None of the values below was calculated or measured; each is a machine-learned estimate of what the named method would yield. Some random noise has been added.

The incremental binding energy (separate cluster and interstitial minus the combined complex, all neutral) for interstitial Nb added to the GeV cluster in Si (Fd-3m), according to estimated HSE06, is about 3.1 eV.
In estimated r2SCAN, the bulk-to-interface segregation energy associated with As at a site normally held by Si at the plane of contact between NbC and Si(001) (remark: an idealized interface) is about -0.69 eV.
Result for the Fe_Si substitutional defect adjacent to substitutional Cd on the Si site in SiGe, ordered as zinc blende (the real alloy is random), estimated HSE06 level, neutral-pair binding energy (positive when the pair is more stable than its separate neutral parts): about 0.6 eV.
In the case of an extra Al atom between lattice sites in the interfacial region of Sr5Ge3/SiGe(001) (remark: an idealized interface), the bulk-to-interface segregation energy from estimated r2SCAN is about -2.21 eV.
